orthorhombic Cs2CoTiS4 [Fddd, #70], neutral Cs vacancy (V_Cs), under cesium-rich conditions / ML-r2SCAN / E_form: 3.74 eV
amorphous Y62Sb19Sc19 oxide / an ML model of a learned potential / mass density (ρ): 4.73 g/cm^3
HfMo2O8 [P-31c], interstitial Te / an ML model of the study of a defect (r2SCAN+rVV10, against HSE06's band edges) (remark: further charges may be stable) / formation energy of the defect with the Fermi level at mid-gap, under growth conditions that favour it: 1.33 eV
rhombohedral Rb4CaCl6 [R-3c, #167] / ML-r2SCAN and r2SCAN+rVV10 / ion-clamped dielectric constant: 2.42
cubic MgZnIn [F-43m, #216], (110) surface / ML-PBEsol / work function φ: 4.07 eV
ScAg4 on top of aluminum nitride (0001) / ML-r2SCAN with HSE06 band edges (remark: this method failed a lab check) / electron barrier height: 2.59 eV
orthorhombic Zn5In4As4Te5 [Imm2, #44] / ML-r2SCAN / optical dielectric constant calculated with r2SCAN: 9.9
tetragonal NaIn2P2 [P4/nmm, #129] / ML-r2SCAN / ΔEf: -0.31 eV atom⁻¹
tetragonal BaRh2Si2 [P4/nmm, #129] / ML-r2SCAN / estimated energy gap: 0.00 eV
Sc5U2O12 [P2] / ML-r2SCAN (remark: without LO-TO splitting) / highest Γ-point phonon frequency: 695 cm^-1
cubic Sc3Ag6BiF15 [Pm-3m, #221] / ML-r2SCAN+rVV10 / ΔEf: -2.56 eV atom⁻¹
Li2Tl2NpTe4 [C2/m] / ML-HSE06 / estimated energy gap: 1.06 eV
gallium arsenide/Al0.75Ga0.25As0.5625Sb0.4375 heterojunction (substrate: GaAs(110)) / ML-HSE06 + SOC (remark: this method failed a lab check) / conduction band offset of the second layer with respect to the first layer: 0.00 eV
orthorhombic Hf3O3N2 [Cmcm, #63] / ML-r2SCAN / ion-clamped dielectric constant: 5.06
triclinic Co4Al11 [P-1, #2], (1-12) surface / ML-r2SCAN / work function φ: 4.33 eV
orthorhombic barium zinc oxysulfide (001) with a β-YSF(10-10) overlayer / ML-r2SCAN+rVV10 with HSE06 band edges / valence band offset of the film with respect to the substrate: -1.52 eV
monoclinic SnV4Se8 [C2/m, #12] / ML-r2SCAN / estimated energy gap: 0.00 eV
Tb2Rh3Ge [R-3m] / ML-r2SCAN / ΔEf: -0.95 eV atom⁻¹
orthorhombic Ni2FeInMo2O8 [Pmma, #51] / ML-r2SCAN+U / me*: 3.0 m0
yttrium(0001)/ML arsenene contact / ML-r2SCAN+rVV10 with HSE06 band edges (remark: this method failed a lab check) / electron barrier height: 1.11 eV
tantalum nitride (10-10) (P-62m) contact on monoclinic yttrium tantalate (001) / ML-r2SCAN+rVV10 with HSE06 band edges (remark: this method failed a lab check) / electron barrier height: 1.36 eV
tetragonal BaLa5Mg2Fe2Co4 [P4/mmm, #123] / ML-r2SCAN / rigidity modulus: 18.2 GPa
LaGa0.75Sc0.25O3/potassium tantalate heterojunction (substrate: K0.5Ag0.5TaO3(001)) / an ML model of a dielectric-dependent hybrid + SOC (remark: this method failed a lab check) / valence band offset of the first layer with respect to the second layer: 0.10 eV
Tm3Pd3Ga8 [Pmmm] / ML-rev-vdW-DF2 (remark: 4f levels left out) / estimated energy gap: 0.00 eV
triclinic NaCoTiO4 [P-1, #2], Ti vacancy (V_Ti), growth conditions most conducive to defect formation / ML-r2SCAN with HSE06 band edges (remark: further charges may be stable) / formation energy with the Fermi level at midgap: 4.04 eV
HoGaBiSe7 [C2] / ML-r2SCAN+rVV10 / compression modulus: 28.9 GPa
orthorhombic Y6InAl5 [Immm, #71] / ML-r2SCAN / rigidity modulus: 35.0 GPa
cubic Mg2Cu3Si [Pn-3m, #224], (211) surface / ML-r2SCAN / work function φ: 4.08 eV
cubic Cs4PbCl6 [Im-3m, #229] / ML-HSE06 / estimated energy gap: 5.02 eV
triclinic AgP15 [P-1, #2], C-on-P substitution (C_P) / ML-HSE06 (remark: further charges may be stable) / (0/−1) thermodynamic transition level above the valence band edge: 0.54 eV
Mg8Sc3In3Co4 [Cmc21] / ML-r2SCAN / compression modulus: 60 GPa
a-NbGeTeSe (atomic ratio Nb:Ge:Te:Se = 12:47:20:21) / ML-r2SCAN with HSE06's shift (remark: a learned potential made the glass; this method failed a lab check) / estimated E_Tauc: 0.71 eV